Surrogate-model predictions

surrogate r2SCAN+rVV10 gives orthorhombic CuSe2 (001) on top of orthorhombic AgCu2PS4 (010) (remark: this method failed a lab check: work of separation) a work of separation of 0.6 J/m^2.

surrogate r2SCAN+rVV10 predicts that tetragonal La2BiO2 (103) on top of orthorhombic BaAg2 (011) has a work of separation of 0.83 J/m^2.

surrogate r2SCAN+rVV10 predicts that cubic PrH2 (110) on top of orthorhombic ScGe2 (010) has a work of separation of 1.95 J/m^2.

surrogate r2SCAN+rVV10 gives tetragonal FePd (001) on top of tetragonal ZnGa2S4 (100) (remark: this method failed a lab check: work of separation) a work of separation of 1.91 J/m^2.

surrogate r2SCAN+rVV10 predicts that hexagonal WS2 (0001) on top of hexagonal YSF (0001) has a work of separation of 0.21 J/m^2.

surrogate r2SCAN+rVV10 predicts that Cu (111)/B-terminated aluminium diboride-type ScB2 (0001) (remark: this method has passed no lab check, and failed one on pairs that react) has a work of separation of 4.21 J/m^2.

surrogate r2SCAN+rVV10 predicts that cubic NiAl (110) on top of hexagonal Ru (0001) has a work of separation of 4.6 J/m^2.

surrogate r2SCAN+rVV10 predicts that orthorhombic Ca2Ge (001) on top of trigonal BeF2 (10-10) has a work of separation of 1.18 J/m^2.

surrogate r2SCAN+rVV10 gives cubic Co2FeAl (110) on top of orthorhombic GdScO3 (100) (remark: this method failed a lab check: work of separation) a work of separation of 1.66 J/m^2.

surrogate r2SCAN+rVV10 predicts that F-43m CdTe(100) on F-43m GaP(110) has a work of separation of 0.4 J/m^2.

surrogate r2SCAN+rVV10 gives cubic Al (111) on top of cubic K2PtCl6 (110) (remark: this method failed a lab check: work of separation) a work of separation of 0.44 J/m^2.

surrogate r2SCAN+rVV10 predicts that cubic PtSn2 (111) on top of tetragonal MoB (001) has a work of separation of 1.67 J/m^2.